Learned estimates of DFT results for possibly hypothetical materials

When a neutral S vacancy in Ba4AcAsS4 in I4/m (S-rich) is calculated with ML-r²SCAN+rVV10, the ΔEf is 5.05 eV.
When a neutral Mn vacancy in MnS in F-43m (Mn-rich) is calculated with ML-r²SCAN+rVV10, the ΔEf is 4.14 eV.
We ran ML-r²SCAN+rVV10 on a neutral vacant S site in FeSc2S4 in Fd-3m, no. 227 (sulfur chemical potential at its upper limit) and found that its ΔEf is 3.98 eV.
We ran ML-r²SCAN+rVV10 on a neutral vacant Bi site in BiSbSe4 in Cmc21, no. 36 (bismuth chemical potential at its upper limit) and found that its ΔEf is 2.62 eV.